Approximate values from a learned model for materials that may not exist (not calculations)

ML-DFT-r2SCAN run on Ni3Sc [I4/mmm] finished: modulus of hydrostatic compression = 163 GPa
ML-DFT-r2SCAN run on Ag3Se4V [I-43m, no. 217] finished: modulus of hydrostatic compression = 27 GPa
ML-DFT-r2SCAN run on Ag4GeS4 [I-42m, no. 121] finished: modulus of hydrostatic compression = 60 GPa
ML-r2SCAN+rVV10 run on Na4Ag4Sn4Se11S [P2/c] finished: modulus of hydrostatic compression = 33 GPa
ML-r2SCAN+U run on O24P6Ru2TaTi3 [C2/c, no. 15] finished: modulus of hydrostatic compression = 146 GPa
ML-DFT-r2SCAN run on Nb5V [P4/mmm, no. 123] finished: modulus of hydrostatic compression = 165 GPa
ML-r2SCAN+U run on MgV2In2NiSe6O4 [Pm] finished: modulus of hydrostatic compression = 37 GPa
ML-DFT-r2SCAN run on MgZrSn2 [Fm-3m] finished: modulus of hydrostatic compression = 78 GPa
ML-DFT-r2SCAN run on Ba4O14PTa3 [P2_1/c, no. 14] finished: modulus of hydrostatic compression = 109 GPa
ML-DFT-r2SCAN run on AgZrSi2O7 [C2] finished: modulus of hydrostatic compression = 147 GPa
ML-DFT-r2SCAN run on Mg2NPZn [P2_1/m, no. 11] finished: modulus of hydrostatic compression = 86 GPa
ML-DFT-r2SCAN run on Ru3V2Zr [P4/mmm, no. 123] finished: modulus of hydrostatic compression = 225 GPa